Surrogate-model predictions for real and hypothetical materials (not first-principles results).

Within ML-r2SCAN+rVV10, Zr$_2$Cr$_7$Cu$_5$Br$_{24}$ in P1 is found to have a ν of 0.277.

Within ML-r2SCAN, BaPbGe$_2$O$_6$ in Cmcm is found to have a ν of 0.295.

Within ML-r2SCAN, MgTiRh$_2$ in P4/mmm is found to have a ν of 0.283.

Mg$_2$AuIn$_6$ in P-3m1 was studied in ML-r2SCAN, where its ν equals 0.421.

TaAgPtZn in F-43m was studied in ML-r2SCAN, where its ν equals 0.420.

Sc$_2$TiAl$_{10}$Ir$_8$ in P4/mmm was studied in ML-r2SCAN, where its ν equals 0.277.

Sr$_2$MgTcO$_6$ in Cm was studied in ML-r2SCAN, where its ν equals 0.296.

Within ML-r2SCAN, Sc$_3$O$_4$Br in Cmcm is found to have a ν of 0.328.

1:2 ordered perovskite Ba$_3$MgTa$_2$O$_9$ was studied in ML-r2SCAN, where its ν equals 0.241.

CaY$_2$Au$_3$ in P4/mmm was studied in ML-r2SCAN, where its ν equals 0.330.

Cs$_2$LiAlF$_6$ in P2$_1$/c was studied in ML-r2SCAN, where its ν equals 0.299.

Ra$_4$Cr$_3$SnS$_8$O$_{32}$ in P-1 was studied in ML-r2SCAN+U, where its ν equals 0.268.

Ta$_3$Ge$_3$C in Fd-3m was studied in ML-r2SCAN, where its ν equals 0.288.

BaSrZnAs$_2$ in Ibam was studied in ML-r2SCAN+rVV10, where its ν equals 0.261.

V$_5$Ge in P-6m2 was studied in ML-r2SCAN, where its ν equals 0.333.

Ir$_4$Ti in I4/m was studied in ML-r2SCAN, where its ν equals 0.272.

Within ML-r2SCAN, Cu$_2$Cr$_3$SbS$_8$ in R-3m is found to have a ν of 0.285.

Hf2NbRe12As18Se13 in P31m was studied in ML-r2SCAN, where its ν equals 0.211.

Within ML-r2SCAN+rVV10, NbBi in P2/m is found to have a ν of 0.305.

Within ML-r2SCAN, ordered Ba$_4$Sb$_2$Te$_{4.5}$S$_{4.5}$ in P2$_1$/c is found to have a ν of 0.273.

Within ML-r2SCAN, Ba10Mn2H8C16O15 in P1 is found to have a ν of 0.320.

ScGa$_2$ in Cmmm was studied in ML-r2SCAN, where its ν equals 0.227.

Within ML-r2SCAN+rVV10, Heusler Co$_2$NbGa is found to have a ν of 0.290.

ordered Rb$_{0.5}$K$_{0.5}$O$_2$ in C2/m was studied in ML-r2SCAN, where its ν equals 0.304.

Within ML-r2SCAN, SrMg$_3$Ge$_2$ in Pmc2$_1$ is found to have a ν of 0.221.

Dy$_2$CoSi$_2$Ni in Im-3m was studied in ML-r2SCAN, where its ν equals 0.244.

Sc$_2$Mn$_3$InNi$_4$ in Cmme was studied in ML-r2SCAN, where its ν equals 0.305.

Within ML-r2SCAN, K14Sr14CaN6 in Fm-3m is found to have a ν of 0.280.

Within ML-r2SCAN, Ca2RhSi in P4/nmm is found to have a ν of 0.231.

Within ML-r2SCAN, YPt$_5$Ge$_2$ in Immm is found to have a ν of 0.360.

La$_4$Au$_3$Zn in Pmm2 was studied in ML-r2SCAN, where its ν equals 0.399.

LaBi2Au3O9 in Cm was studied in ML-r2SCAN, where its ν equals 0.341.